Estimates, from a fitted model

# ML-estimated direct gap [electron volts]; ML-estimated fundamental gap [electron volts]; ML-estimated Debye θ [K]; ML-estimated atomic volume [Å³]; ML-estimated enthalpy of formation [eV atom⁻¹]
Cs2AgBiBr3.21I2.79 2.26 2.08 126 39.4 -1.13
K2AlCu5Se6 1.41 1.39 202 22.1 -0.68
Al0.77In0.23P 2.58 2.40 444 21.5 -0.66
Sn0.93In0.07S 1.28 1.08 218 24.8 -0.50
CuPtS2 0.89 0.82 255 17.61 -0.35
Ga0.26Fe1.74O3 2.35 2.24 578 10.29 -1.77
MgPbO3 2.68 2.64 407 12.03 -1.82
V2CdCo2O9 2.37 1.56 412 12.14 -1.86
SmCeAgS3 1.62 1.65 260 23.1 -1.89
SrTmAgS3 2.94 2.69 262 22.6 -1.84
Ba2Sn7S9 1.78 1.68 215 26.2 -0.92
NiSn6Te10 0.31 0.29 166 30.1 -0.24
WSe1.8Te0.2 1.44 1.50 229 20.8 -0.57
LaH0.92ClBr 5.17 5.22 209 24.1 -2.06
Ta0.35Hf0.5N0.65O1.5 (P21/c) 3.17 2.62 418 11.92 -2.68
Sr2Mg0.96Zn0.04P2 2.00 1.90 322 26.6 -1.17
Cs2.7Rb0.3TaS4 3.59 3.38 133 35.6 -1.48
Ge0.9Sn0.1S 1.54 1.51 259 21.6 -0.35
GaAs0.9N0.1 1.25 1.13 346 21.4 -0.38
AgFe0.9Sn0.1O2 (R-3m) 1.91 1.91 330 12.51 -1.18
Cs2AgBiI1.92Cl0.08Br4 2.40 2.19 129 38.3 -1.17
BaBiSeCl3 3.11 2.33 178 29.6 -1.73
ZnS3 2.91 2.49 272 21.1 -0.45
Y2PCl3 2.50 2.22 260 26.7 -2.32